According to ML-r²SCAN+U+rVV10, FeBr2 (C2/m) (remark: without LO-TO splitting) has a highest zone-center phonon of 222 cm⁻¹.

According to ML-PBEsol+U, Sr2SmCu3O6 (P-42m) (remark: without LO-TO splitting) has a highest zone-center phonon of 611 cm⁻¹.

According to ML-r²SCAN, Cs2InSnF6 (Fm-3m) (remark: without LO-TO splitting) has a highest zone-center phonon of 401 cm⁻¹.

At the ML-r²SCAN+rVV10 level, LaMg3InTe6As6 (P6322) (remark: without LO-TO splitting) shows a highest zone-center phonon of 287 cm⁻¹.